ML-DFT-r2SCAN gives SrBiAlO$_{4}$ (space group #11) a vibrational free energy at 200 K of 47 meV atom⁻¹. ML-DFT-r2SCAN predicts that Li2Se (space group P-4c2) has a vibrational free energy at 200 K of 31 meV atom⁻¹. ML-DFT-r2SCAN gives Sn$_{2}$InAlS$_{4}$ (space group #82) a vibrational free energy at 200 K of 4 meV atom⁻¹. ML-DFT-r2SCAN predicts that KNd(SO$_{4}$)$_{2}$ (space group #2) has a vibrational free energy at 200 K of 76 meV atom⁻¹. ML-r2SCAN+rVV10 gives rubidium calcium bromide (space group #194) a vibrational free energy at 200 K of -28 meV atom⁻¹. ML-r2SCAN+U gives Ga$_{4}$Cr$_{2}$O$_{9}$ (space group #36) a vibrational free energy at 200 K of 68 meV atom⁻¹. ML-DFT-r2SCAN predicts that K$_{2}$CdO$_{2}$ (space group #139) has a vibrational free energy at 200 K of 14 meV atom⁻¹. ML-DFT-r2SCAN gives ScAl$_{6}$N$_{7}$ (space group #173) a vibrational free energy at 200 K of 90 meV atom⁻¹. ML-r2SCAN+rVV10 predicts that Ce2CoSe4 (space group Pc) has a vibrational free energy at 200 K of -6 meV atom⁻¹. ML-DFT-r2SCAN predicts that NiCN2 (space group P63/mmc) has a vibrational free energy at 200 K of 98 meV atom⁻¹. ML-DFT-r2SCAN predicts that SbAsTe (space group #14) has a vibrational free energy at 200 K of -17 meV atom⁻¹. ML-DFT-r2SCAN gives potassium hexafluorohafnate (space group #164) a vibrational free energy at 200 K of 18 meV atom⁻¹. ML-r2SCAN+rVV10 gives mercury gallium telluride (space group #82) a vibrational free energy at 200 K of -18 meV atom⁻¹. ML-r2SCAN+U predicts that C$_{2}$CoRuO$_{6}$ (space group #148) has a vibrational free energy at 200 K of 100 meV atom⁻¹. ML-DFT-r2SCAN predicts that CsSc$_{19}$C$_{14}$ (space group #87) has a vibrational free energy at 200 K of 52 meV atom⁻¹. ML-DFT-r2SCAN gives rubidium perchlorate (space group #62) a vibrational free energy at 200 K of 58 meV atom⁻¹.